Approximate values from a learned model.

[ML-r2SCAN] Rb2Li2ZrTe2S2 (P1): low-frequency dielectric constant = 7.9
[ML-HSE06+SOC] junction between In0.3125Ga0.6875As0.125Sb0.875 and In0.1875Al0.8125As0.25Sb0.75, (001) orientation, at the in-plane lattice constant of GaSb (remark: this method failed a lab check): conduction band step from In0.3125Ga0.6875As0.125Sb0.875 to In0.1875Al0.8125As0.25Sb0.75 = 0.68 eV
[ML-r2SCAN] ZnTe(110)/Ti2N interface: energy per unit interface area = 1.12 J m⁻²
[ML-r²SCAN+rVV10 with HSE06 band edges] Bi(0001)/MgAl2O4(001) stack: Schottky barrier to the conduction band = 3.47 eV
[ML-HSE06] Rb4Ac3BiS8 (R-3m): estimated E_gap = 3.46 eV
[ML-HSE06] YAgTe2 (P-421m), Zr incorporated on the Y sublattice (Zr_Y) (remark: further charges may be stable): acceptor ionization energy (0/-1) = 1.42 eV
[ML-r2SCAN] Li2Nb4O11 (Cc): G = 58 GPa
[ML-HSE06] Pt2ScTiTe6 (R3): estimated E_gap = 0.00 eV
[ML-r2SCAN] Ba4SiO6 (R-3c) (remark: without LO-TO splitting): top zone-centre optical mode = 657 cm⁻¹
[ML-r²SCAN+rVV10] La2Ni2Si (Immm): estimated E_gap = 0.00 eV
[ML-r2SCAN] Mg2AlGe2P5 (P21): valence-band hole effective mass = 0.68 m_e
[ML-HSE06] Ba2GaWO6 (R-3m): estimated E_gap = 1.33 eV
[ML-r²SCAN+U] Ba3Mg2V4WO20 (P-1): formation enthalpy = -2.61 eV atom⁻¹
[ML-HSE06+D3] ScAuS2 (Pnma), neutral S vacancy (V_S), S-rich regime: defect formation energy = 2.16 eV
[ML-r2SCAN] Pd6OsAl (Fm-3m), (110) surface: surface energy = 1.81 J m⁻²
[ML-r2SCAN] V6N (Pmma), (011) surface: work function = 3.86 eV
[ML-r2SCAN] Li2MoO4(SeO3) (P21) (remark: without LO-TO splitting): top zone-centre optical mode = 1006 cm⁻¹
[ML-r²SCAN+rVV10] Sr(111)/LaScO3(100) stack (remark: this method failed a lab check): interfacial cleavage energy = 0.95 J m⁻²
[ML-r2SCAN] La2YTe (Cmcm): estimated E_gap = 0.00 eV
[ML-r2SCAN] MoCoC (Pnma), pair of Co_Mo and Mo_Co antisite defects, charge: 0: ΔE for site exchange of a nearby atom pair = 2.54 eV
[ML-r²SCAN+rVV10 with HSE06 band edges] SiAs (silicon monoarsenide) (C2/m), O incorporated on the As sublattice (O_As), growth conditions most conducive to defect formation (remark: further charges may be stable): formation energy with the Fermi level at midgap = 2.59 eV
[ML-r²SCAN+rVV10] Cs2AgBiCl6 (caesium silver bismuth chloride) (Fm-3m) (remark: without LO-TO splitting): top zone-centre optical mode = 274 cm⁻¹
[ML-r²SCAN with HSE06's shift] amorphous Bi83Mg17 oxynitride with 66% N (remark: a learned potential made the glass; this method failed a lab check): estimated Tauc band gap = 1.82 eV
[ML-r2SCAN] AlGaAs2(110)/TaB2 interface: energy per unit interface area = 1.32 J m⁻²
[ML-HSE06+SOC] In0.9375Ga0.0625As/In0.0625Al0.9375As on InAs(001) (remark: this method failed a lab check): conduction band step from In0.9375Ga0.0625As to In0.0625Al0.9375As = 0.87 eV
[ML-r2SCAN] BaPdO3 (P63mc): mean κ_lat at 300 K with no phonon–isotope scattering (r2SCAN phonon BTE) = 11.7 W/(m K)
[ML-r2SCAN] Sc8TiO6 (Amm2): electrical resistivity at 300 K = 81 uOhm cm
[ML-r2SCAN] non-crystalline Se-Sb-As (31 at.% Sb and 30 at.% As, balance Se) (remark: a learned potential made the glass): dielectric constant κ (static) = 23.4
[ML-r²SCAN+rVV10 with HSE06 band edges] Ir(001)/LiYF4(101) stack: Schottky barrier to the conduction band = 4.91 eV
[ML-r2SCAN] Ca2EuCrO6 (P21/c), (10-1) surface: ionisation energy = 4.92 eV
[ML-r²SCAN+rVV10 with HSE06 band edges] 1L GeSe on a Ta(111) electrode (remark: this method failed a lab check): Schottky barrier to the conduction band = 1.17 eV
[ML-r²SCAN+rVV10] non-crystalline SiAlON (27.8 at.% Si, 13.7 at.% Al, 23.4 at.% O and 35.1 at.% N) (remark: a learned potential made the glass): material density = 2.95 g/cm3